Surrogate-model predictions

- Ag2O(100) deposited on CdBr2(0001): ML-estimated r2SCAN+rVV10 separation work 0.43 J m-2
- TaGe2(10-10) deposited on Tl2PtCl6(110): ML-estimated r2SCAN+rVV10 (remark: this method failed a lab check: work of separation) separation work 1.8 J m-2
- film of Li(110) on GaN(10−10): ML-estimated r2SCAN+rVV10 (remark: this method failed its lab check) ideal work of separation (W_sep) 1.83 J m-2
- Fm-3m HfN(100) on Pm-3n Cr3Si(100): ML-estimated r2SCAN+rVV10 separation work 4.07 J m-2
- PdCoO2(01-15) deposited on Ba2ZrS4(001): ML-estimated r2SCAN+rVV10 (remark: this method failed a lab check: work of separation) separation work 1.39 J m-2
- SnF4(001) deposited on trigonal La2O3(0001): ML-estimated r2SCAN+rVV10 separation work 0.29 J m-2
- Pm-3m YPt3(111) on Fm-3m Li2O(111): ML-estimated r2SCAN+rVV10 (remark: this method failed a lab check: work of separation) separation work 1.12 J m-2
- Cmcm ZrSi2(001) on P42/mnm Ti2N(110): ML-estimated r2SCAN+rVV10 separation work 3.9 J m-2
- Ta2N(0001) deposited on PtTe(0001): ML-estimated r2SCAN+rVV10 separation work 2.47 J m-2
- LiH(100) deposited on Ag3PS4(010): ML-estimated r2SCAN+rVV10 separation work 0.4 J m-2
- VNi3(001) deposited on SrNbO3(010): ML-estimated r2SCAN+rVV10 separation work 3.05 J m-2
- Bi4Se3(0001) deposited on CaO2H2(0001): ML-estimated r2SCAN+rVV10 (remark: this method failed a lab check: work of separation) separation work 0.24 J m-2